Calculated results with some random noise added

When oxygen-site sulfur paired with hafnium-site tungsten in monoclinic hafnium oxide (space group P2$_{1}$/c, #14) is calculated with approximate hybrid DFT (HSE06) (remark: S_O–W_Hf(+8) may not be converged; the host may rearrange around S_O–W_Hf(+8); the host may rearrange around S_O(+6); S_O(+6) may not be converged; a level of S_O–W_Hf may be missing), the binding energy (positive if they attract) (S_O(+6) + W_Hf(+2) → S_O–W_Hf(+8)) is -2.1 eV.